Calculated results with some random noise added

monoclinic ZrO2 (space group P21/c), interstitial H next to interstitial H by approximate hybrid DFT (HSE06) -> association energy (> 0 is attractive) for neutral defects 2.79 eV
GaN (gallium mononitride), carbon dopant on a nitrogen site next to an arsenic dopant on a nitrogen site by approximate hybrid DFT (HSE06) -> association energy (> 0 is attractive) for neutral defects 1.07 eV
zircon (ZrSiO4), yttrium dopant on a zirconium site next to a fluorine dopant on an oxygen site by approximate hybrid DFT (HSE06) (remark: the host may rearrange around F_O–Y_Zr(-2); the host may rearrange around F_O(-1)) -> association energy (> 0 is attractive) for (F_{O}–Y_{Zr})′′ from F_{O}′ + Y_{Zr}′ -0.44 eV
α-aluminum(III) oxide (space group R-3c, #167), zirconium dopant on an aluminum site next to a chlorine dopant on an oxygen site by approximate hybrid DFT (HSE06) (remark: some electrons of Cl_O–Zr_Al(-3) may be the host's own; the host may rearrange around Cl_O(-1)) -> association energy (> 0 is attractive) for Fermi energy at the conduction band edge 1.57 eV
beta-trisilicon tetranitride, phosphorus dopant on a silicon site next to a phosphorus dopant on a silicon site by approximate hybrid DFT (HSE06) -> association energy (> 0 is attractive) for (P_{Si}–P_{Si})′′ from P_{Si}′ + P_{Si}′ 0.31 eV
monoclinic HfZrO4 (hafnium zirconate) (space group Pc, #7), titanium dopant on a hafnium site next to a gallium dopant on a hafnium site, ordered arrangement of the alloy atoms by approximate hybrid DFT (HSE06) (remark: the host may rearrange around Ga_Hf–Ti_Hf(+2); the host may rearrange around Ga_Hf(+1)) -> association energy (> 0 is attractive) for (Ga_{Hf}–Ti_{Hf})^•• from Ga_{Hf}^• + Ti_{Hf}^• 0.39 eV
zinc-blende GaAs (space group F-43m), Te on As's site next to interstitial H by approximate hybrid DFT (HSE06) -> association energy (> 0 is attractive) for (Te_{As}–H_{i})^•• from Te_{As}^• + H_{i}^• -0.41 eV
HfSiO4 (space group I41/amd), F on O's site next to Y on Hf's site by approximate hybrid DFT (HSE06) -> association energy (> 0 is attractive) for Fermi energy at mid-gap 0.76 eV
CdTe (cadmium(II) telluride), hydrogen in an interstitial position next to hydrogen in an interstitial position by approximate hybrid DFT (HSE06) -> association energy (> 0 is attractive) for Fermi energy at mid-gap 1.43 eV
4H-carborundum (space group P6_3mc, #186), silicon-on-carbon antisite next to a magnesium dopant on a silicon site by approximate hybrid DFT (HSE06) -> association energy (> 0 is attractive) for (Mg_{Si}–Si_{C})′′ from Mg_{Si}′′ + Si_{C}^× -0.27 eV
monoclinic hafnium(IV) oxide (space group P2_1/c, #14), calcium dopant on a hafnium site next to an aluminum dopant on a hafnium site by approximate hybrid DFT (HSE06) -> association energy (> 0 is attractive) for (Al_{Hf}–Ca_{Hf})′′′ from Al_{Hf}′ + Ca_{Hf}′′ 0.16 eV
2H-WS2 (space group P63/mmc), N on S's site next to Ta on W's site by approximate hybrid DFT (HSE06) -> association energy (> 0 is attractive) for (N_{S}–Ta_{W})′′ from N_{S}′ + Ta_{W}′ -0.88 eV
2H-moly disulfide, tungsten dopant on a molybdenum site next to a chlorine dopant on a sulfur site by approximate hybrid DFT (HSE06) -> association energy (> 0 is attractive) for neutral defects -0.24 eV
Si (elemental silicon), tellurium at a substitutional site next to indium at a substitutional site by approximate hybrid DFT (HSE06) -> association energy (> 0 is attractive) for Fermi energy at the conduction band edge 1.29 eV
monoclinic gallium sesquioxide, chlorine dopant on an oxygen site next to a beryllium dopant on a gallium site by approximate hybrid DFT (HSE06) -> association energy (> 0 is attractive) for Fermi level at the host's own trapped hole's level 0.12 eV
α-quartz silicon(IV) oxide, lithium in an interstitial position next to a sulfur dopant on an oxygen site by approximate hybrid DFT (HSE06) (remark: the host may rearrange around S_O–Li_i(0)) -> association energy (> 0 is attractive) for neutral defects 0.31 eV
hexagonal lanthanum sesquioxide (space group P-3m1, #164), vacant oxygen site next to a fluorine dopant on an oxygen site by approximate hybrid DFT (HSE06) -> association energy (> 0 is attractive) for Fermi energy at mid-gap -0.24 eV
AlAs (aluminium arsenide), vacant aluminum site next to a carbon dopant on an arsenic site by approximate hybrid DFT (HSE06) (remark: C_As–v_Al(0) can rearrange into a lower defect; C_As–v_Al can rearrange into a lower defect; v_Al(+1) can rearrange into a lower defect; v_Al can rearrange into a lower defect) -> association energy (> 0 is attractive) for (C_{As}–Va_{Al})^× from C_{As}′ + Va_{Al}^• -0.04 eV
AlN (aluminium nitride), vacant nitrogen site next to a zirconium dopant on an aluminum site by approximate hybrid DFT (HSE06) -> association energy (> 0 is attractive) for neutral defects 2.47 eV
diamond (carbon), native carbon interstitial next to magnesium at a substitutional site by approximate hybrid DFT (HSE06) -> association energy (> 0 is attractive) for (Mg_{C}–C_{i})′′ from Mg_{C}′′ + C_{i}^× 2.57 eV
cubic yttrium sesquioxide, zirconium dopant on an yttrium site next to a calcium dopant on an yttrium site by approximate hybrid DFT (HSE06) -> association energy (> 0 is attractive) for neutral defects 4.4 eV
bixbyite diindium trioxide, native oxygen interstitial next to a hafnium dopant on an indium site by approximate hybrid DFT (HSE06) -> association energy (> 0 is attractive) for Fermi energy at mid-gap 0.67 eV
GaSb (gallium(III) antimonide), vacant antimony site next to a beryllium dopant on a gallium site by approximate hybrid DFT (HSE06) (remark: the host may rearrange around Be_Ga–v_Sb(-2); v_Sb(-1) can rearrange into a lower defect; v_Sb can rearrange into a lower defect) -> association energy (> 0 is attractive) for (Be_{Ga}–Va_{Sb})′′ from Be_{Ga}′ + Va_{Sb}′ -0.11 eV
InP (indium monophosphide), silicon dopant on an indium site next to a sulfur dopant on a phosphorus site by approximate hybrid DFT (HSE06) -> association energy (> 0 is attractive) for Fermi energy at the conduction band edge -0.12 eV
GaP (gallium monophosphide), cadmium dopant on a gallium site next to a cadmium dopant on a gallium site by approximate hybrid DFT (HSE06) -> association energy (> 0 is attractive) for (Cd_{Ga}–Cd_{Ga})′′ from Cd_{Ga}′ + Cd_{Ga}′ -0.65 eV
cassiterite (tin(IV) oxide), nitrogen dopant on an oxygen site next to an indium dopant on a tin site by approximate hybrid DFT (HSE06) -> association energy (> 0 is attractive) for neutral defects 0.41 eV
rutile GeO2 (space group P42/mnm), F on O's site next to F on O's site by approximate hybrid DFT (HSE06) -> association energy (> 0 is attractive) for Fermi energy at mid-gap -0.26 eV
C-type scandium sesquioxide, vacant scandium site next to a fluorine dopant on an oxygen site by approximate hybrid DFT (HSE06) (remark: the host may rearrange around F_O–v_Sc(+1)) -> association energy (> 0 is attractive) for (F_{O}–Va_{Sc})^• from F_{O}^• + Va_{Sc}^× 1.24 eV
monoclinic InGaZnO4 (indium gallium zinc oxide) (space group P2/m, #10), silicon dopant on a gallium site next to an aluminum dopant on a gallium site, ordered arrangement of the alloy atoms by approximate hybrid DFT (HSE06) -> association energy (> 0 is attractive) for Fermi energy at the valence band edge -0.39 eV
ZnO (zinc monoxide), aluminum dopant on a zinc site next to a silver dopant on a zinc site by approximate hybrid DFT (HSE06) -> association energy (> 0 is attractive) for (Ag_{Zn}–Al_{Zn})^• from Ag_{Zn}^× + Al_{Zn}^• 0.2 eV
zinc-blende GeSi, fluorine in an interstitial position next to a boron dopant on a silicon site, ordered arrangement of the alloy atoms by approximate hybrid DFT (HSE06) (remark: B_Si–F_i(0) can rearrange into a lower defect; B_Si–F_i can rearrange into a lower defect; B_Si(-1) can rearrange into a lower defect; F_i can rearrange into a lower defect) -> association energy (> 0 is attractive) for neutral defects 1.38 eV
rhombohedral lanthanum aluminium oxide (space group R-3c, #167), hydrogen in an interstitial position next to a nitrogen dopant on an oxygen site by approximate hybrid DFT (HSE06) -> association energy (> 0 is attractive) for (N_{O}–H_{i})^•••• from N_{O}^••• + H_{i}^• -0.84 eV